Estimates for ideal, clean interfaces

Crystal & Functional & Remark & Work of separation [J/m²] \\
\hline
fcc Ag(100)/orthorhombic Sr$_2$Nb$_2$O$_7$(010) junction & ML-estimated r2SCAN+rVV10 & this method failed a lab check: work of separation & 0.63 \\
Cu3Au-type PaIr$_3$(110)/hexagonal NbN(10$\bar{1}$0) junction & ML-estimated r2SCAN+rVV10 & - & 3.49 \\